Approximate values from a learned model for materials that may not exist (not first-principles results):

[ML-r²SCAN+SOC] K13Tc2H3I15Cl3 (space group P21/m): magnitude of the conduction-band spin splitting = 0.0 meV
[ML-r²SCAN+SOC] B2In3O12Ta3 (space group P-62m): magnitude of the conduction-band spin splitting = 0.0 meV
[ML-r²SCAN+SOC] AgCeCl6Rb (space group P-31c): magnitude of the conduction-band spin splitting = 0.0 meV
[ML-r²SCAN+SOC] As2BaP2Sn3 (space group Pnma): magnitude of the conduction-band spin splitting = 0.0 meV
[ML-r²SCAN+SOC] C15F18INO (space group P-1): magnitude of the conduction-band spin splitting = 0.0 meV
[ML-r²SCAN+SOC] C12H11PtO3 (space group P4/m): magnitude of the conduction-band spin splitting = 0.0 meV
[ML-r²SCAN+SOC] stillwellite-type barium borophosphate: magnitude of the conduction-band spin splitting = 0.0 meV
[ML-r²SCAN+SOC] CaZrTi2O7 (space group C2/c): magnitude of the conduction-band spin splitting = 0.0 meV